A fitted model's guesses for materials that may not exist (not simulated directly)

MgGe$_2$Ga$_2$ [#105] by ML-r²SCAN -> Debye temperature from the first moment of the phonon density of states 297 K
Ce$_5$Sb$_3$As [#193] by ML-r²SCAN -> largest phonon frequency in the Brillouin zone 180 cm-1
C$_{14}$H$_8$La$_2$O$_6$U [#2] by ML-r²SCAN+rVV10 and r²SCAN -> highest longitudinal-optic (LO) polar mode frequency 3283 cm-1
Tl$_3$V$_5$O$_{14}$ [#157] by ML-r²SCAN+U -> predicted volume deformation potential of the band gap a$_V$ 4.4 eV
Ca$_2$Cu$_7$Au [#115] by ML-r²SCAN -> density of states at the Fermi level 0.36 per eV per atom
Sr2SF2 [I4/mmm] by ML-r²SCAN -> elastic stiffness C44 26 GPa
HfZrIrPd$_{12}$Rh [#36] by ML-r²SCAN -> Young's modulus 184 GPa
FeCoNiGe [#139] by ML-r²SCAN -> imaginary part of the interband dielectric function at 5 eV 8.1